Crystal  Space group  System  Theory  Result
monoclinic O6 Te1 Y2  C2/c, monoclinic  neutral Y monovacancy, Y-rich regime  ML-r2SCAN  total magnetic moment change ΔM 1.03 μ_B
LaMnAuAl2  Imm2  -  ML-r2SCAN  figure of merit ρλ along the optimal transport axis 18.1 ×10⁻¹⁶ Ω m²